Estimated by a model fitted to DFT

Cmcm ZrSi2(021) on P4/mmm MnGa(001)
functional: surrogate r2SCAN+rVV10
work of separation W_sep: 3.18 J m⁻²